Task: estimate the ML-DFT-r2SCAN result for DyCu4Sn [F-43m].
Answer: K/μ 3.29